Surrogate-model predictions

ML-estimated r2SCAN predicts that Y(N) diffusing via V(N) in rock-salt ZrN has a hopping barrier for long-range diffusion of 4.1 eV. ML-predicted HSE06 predicts that the Re_Al substitutional defect paired with the C-on-Al substitution at nearest-neighbour distance in wurtzite AlN (remark: shallow levels aren't counted) has a transition level below conduction band (+3/+2) of 3.73 eV. ML-estimated HSE06 gives the Cl_O-Ge_Cu pair in cuprite Cu2O a binding energy for all-neutral constituents of 1.3 eV. surrogate HSE06 gives the Ga_O-Sr_Zr complex in monoclinic ZrO2 [P21/c] (remark: shallow levels aren't counted) a +5/+3 level relative to the VBM of 0.64 eV. ML-predicted HSE06 predicts that Y substituting for Si beside Sr substituting for Si in quartz (SiO2) [P3221] (remark: shallow levels aren't counted) has a -2/-3 level below the conduction band minimum of 3.1 eV. surrogate HSE06 predicts that Ge on Al's site next to interstitial Fe in alpha-Al2O3 [R-3c] has a fixed-charge binding energy (q = 0) of 1.17 eV. surrogate HSE06 predicts that As_i with charge +3 in bulk 2H-WSe2 has a migration barrier of 1.46 eV. ML-estimated HSE06 predicts that the Zn_Hf-Cr_i complex in HfZrO4 [Pc] (an ordered alloy) has a binding energy (positive if they attract) (Zn_Hf(-2) + Cr_i(+3) → Zn_Hf–Cr_i(+1)) of 2.33 eV. ML-HSE06 predicts that Te substituting for N directly beside Zr on the Si sublattice in β-Si3N4 has a binding energy (positive if they attract) (Te_N(+2) + Zr_Si(0) → Te_N–Zr_Si(+2)) of 0.85 eV. ML-predicted HSE06 predicts that the Sb-on-Ga substitution immediately neighbouring interstitial Ga in wurtzite GaN (remark: shallow levels aren't counted) has a charge transition level (+2/+1) below the conduction band minimum of 0.5 eV. ML-estimated HSE06 gives Be replacing a Sc atom paired with a Mg_Sc substitution in bixbyite Sc2O3 a fixed-charge binding energy for Be_Sc(+1) + Mg_Sc(-1) → Be_Sc–Mg_Sc(0) of 0.91 eV. ML-estimated HSE06 gives Ga on Ge's site next to interstitial Cu in germanium a charge-conserving binding energy for Ga_Ge(-1) + Cu_i(+1) → Ga_Ge–Cu_i(0) of 0.41 eV.